Pm-3m ScF3(110) on Pnma CsPbBr3(010); ML-r2SCAN+rVV10 with HSE06 band edges; VBO (film − the substrate): -5.2 eV
Te8S (space group C2); ML-r2SCAN+rVV10; isotopically pure average lattice thermal conductivity at 300 K (r2SCAN, BTE): 1.3 W/(m K)
Sc3AsSe (space group P21/m); ML-DFT (r2SCAN); modulus of rigidity (G): 46 GPa
Pr6N3S4Br (space group Pnma); ML-DFT (r2SCAN); hole effective mass: 2.6 m_e